- Pd(111)/1L-GaTe contact: ML-r²SCAN+rVV10 rigid work of separation 1.4 J/m2
- TiN(100)/1L-SnS contact: ML-r²SCAN+rVV10 rigid work of separation 0.7 J/m2
- monolayer SnS on CoSi2(110): ML-r²SCAN+rVV10 rigid work of separation 1.5 J/m2
- Ti₂CCl₂/1L-SnS₂ contact: ML-r²SCAN+rVV10 rigid work of separation 0.2 J/m2